Machine-learning estimates, not calculations

Calculations on the complex formed by Y substituting for Hf and a Zr vacancy in HZO (HfZrO4) [Pc, No. 7] (compositionally ordered alloy) with estimated HSE yield an association energy for Fermi energy at mid-gap (energy cost of separating the pair) of -0.41 eV.